| Compound | Symmetry | Case | Functional | Remark | Result |
|---|---|---|---|---|---|
| rhombohedral HgInTe2 | R-3m | - | ML-r²SCAN+rVV10 | - | incompressibility 51 GPa |
| orthorhombic BaScN2 | Imm2 | at 300 K | ML-r²SCAN | - | isotopically pure lattice thermal conductivity 6 W/(m K) |
| orthorhombic La4Ti5MnTe6N3 | Cmmm | - | ML-r²SCAN | - | shear modulus G 42 GPa |
| MgSe0.625S0.375/Ga0.5In0.5As heterojunction, coherently strained to (001)-oriented AlP0.3125Sb0.6875 | - | - | ML-HSE06 with spin–orbit coupling | this method failed a lab check | electron barrier from MgS0.375Se0.625 into In0.5Ga0.5As -1.1 eV |